Estimates for ideal, clean interfaces

[ML-r²SCAN+rVV10] Fm-3m Ca(100) on Fd-3m PrPt2(110): ideal work of separation = 2.58 J/m2